Rough figures, taken from calculations and perturbed at random

* orthorhombic hafnium oxide (Pca2<sub>1</sub>, #29), defect pair of Sr replacing Hf and Sr replacing Hf (Sr<sub>Hf</sub>–Sr<sub>Hf</sub>): approximate HSE06 binding energy (positive if they attract) (Sr_Hf(0) + Sr_Hf(0) → Sr_Hf–Sr_Hf(0)) 0.22 eV